Q: What does ML-r²SCAN give for a neutral N vacancy in Pr6Hf8ThSc7N22 (P-6) (N-rich)?
A: The formation energy is 3.93 eV.

Task: estimate the ML-r²SCAN result for Ti2FeSb12Mo3 (P31m).
Answer: estimated band gap 0.00 eV

Q: What does ML-r²SCAN give for ScP3O9 (Cc)?
A: The hole mass is 8.3 m_e.

Q: What does ML-r²SCAN give for a solid solution of oxygen in tantalum at a temperature of 850 K?
A: The free energy of segregation to grain boundaries is -1.32 eV.